Surrogate-model predictions

At the ML-predicted r²SCAN+rVV10 level, InPS<sub>4</sub>(100) (I-4) covered by Lu(10-10) (P6<sub>3</sub>/mmc) (remark: this method failed a lab check: work of separation) shows a work of separation of 3.23 J/m².
According to ML-predicted r²SCAN+rVV10, MnPt(001) (P4/mmm) covered by TiAl(001) (P4/mmm) has a work of separation of 5.05 J/m².
According to ML-predicted r²SCAN+rVV10, Zr<sub>3</sub>Ge(100) (P4<sub>2</sub>/n) covered by SrPd<sub>5</sub>(10-10) (P6/mmm) has a work of separation of 4.48 J/m².
According to ML-predicted r²SCAN+rVV10, InOF(100) (Fddd) covered by HoS(100) (Fm-3m) (remark: this method failed a lab check: work of separation) has a work of separation of 2.5 J/m².